Properties predicted by machine learning for real and hypothetical materials (not first-principles results)

[ML-r2SCAN] Cu2RuO6 (space group Pbcn): estimated electronic band gap = 0.00 eV
[ML-r2SCAN] Ti3La3O (space group Fd-3m): estimated electronic band gap = 0.00 eV
[ML-r2SCAN] TbAuSi (space group P63mc) (remark: 4f levels left out): estimated electronic band gap = 0.00 eV
[ML-r2SCAN] CaSn2Br6 (space group C2/c): estimated electronic band gap = 3.02 eV